A machine-learned model estimated all of the following values to approximate the stated functional; they are not calculations or measurements. Some random noise has been added.

Checked the surrogate HSE06 binding energy (cost of moving the two defects far apart, all species neutral) for one S atom in place of a host O atom in the first coordination shell of Te at a site normally held by O in wurtzite ZnO and got about -0.37 eV.
Estimated segregation energy (energy change on moving the dopant from inside the semiconductor to its most stable interface site) for one N atom in an interstitial position at the Ge(001) face beneath a layer of Y5Si3 (Mn5Si3 type) (remark: an idealized interface) (surrogate r2SCAN): -4.49 eV.
We report the surrogate HSE06 interstitial-to-cluster binding energy for an interstitial B atom held at a dopant-vacancy complex of composition Sb3V in Ge (Fd-3m) (remark: all defects neutral) as 3.41 eV.
With surrogate r2SCAN, the interfacial segregation energy for interstitial Mn sitting between the PdSi film and the Ge(001) surface (remark: an idealized interface) is -2.1 eV.
We report the surrogate r2SCAN relaxed separation work for a layer of Ca(001) on a substrate of β-gallia-type Ga2O3(100) with 4.6e14 S atoms per square centimetre sandwiched between them (remark: not checked against measurements) as about 1.5 J/m².
The predicted work of separation (relaxed, with the impurity staying on whichever surface gives the lower energy) for the Au(001)/Al-ended Nb2AlC(0001) (211 MAX structure) boundary decorated with 12.0 O atoms per square nanometre (remark: this method has passed no lab check, and failed one on pairs that react), using surrogate r2SCAN+rVV10, is 0.9 J/m2.
